Predictions of a model fitted to DFT for materials that may not exist:

When trigonal SnScCsBr₆ (space group P312, No. 149) is calculated with ML-r2SCAN+rVV10, the mean electron mass is 16.1 m_e.
We ran ML-r2SCAN+rVV10 on K(110) on BeAl2O4(101) (olivine structure) (remark: this method failed a lab check) and found that its work of separation is 0.77 J/m².
When Zr₂Ni(110) [I4/mcm] on LaH₂(111) [Fm3̄m] is calculated with ML-r2SCAN+rVV10 (remark: this method failed a lab check), the work of separation is 2.10 J/m².
We ran ML-r2SCAN meta-GGA on monoclinic YZr₃Fe₃Sb₂Ru₉ (space group P2/m, No. 10) and found that its predicted band gap is 0.00 eV.
We ran ML-r2SCAN meta-GGA on a dilute Se solute in Hf (space group P6/mmm) and found that its heat of solution from its element is -0.39 eV.
We ran ML-r2SCAN+rVV10 with HSE06 band edges on Pb(111) on ThO2(111) (fluorite structure) and found that its electron barrier is 2.51 eV.
When the (310) surface of Y4P3 (space group I-43d) is calculated with ML-r2SCAN+D4, the surface energy is 1.24 J/m2.
When rhombohedral PrMn₃Ni₆P₄Pd₂ (space group R3m, No. 160) is calculated with ML-HSE06 hybrid DFT (remark: 4f levels left out), the predicted band gap is 0.00 eV.